These calculated values have been blurred a little, so none is exact

AlAs [F-43m], 0 state of N atom at an interstitial site, zinc-blende, unpaired electrons: 1
functional: approximate r2SCAN
migration barrier (in all three dimensions): 1.43 eV

GaN [P63mc], interstitial silicon diffusion, wurtzite, charge +2
functional: approximate r2SCAN
remark: In r2SCAN a form with the displaced host atom further from the guest, or the host further rearranged, lies up to 0.3 eV below the lowest compact form
diffusion barrier (within the (0 0 1) plane): 1.17 eV